Surrogate-model predictions (not first-principles results)

Compound & Space group & Functional & r2SCAN gap without SOC [eV] \\
\hline
RbTlBeCl4 & P2_1/m, #11 & ML-DFT (r2SCAN) & 5.03 \\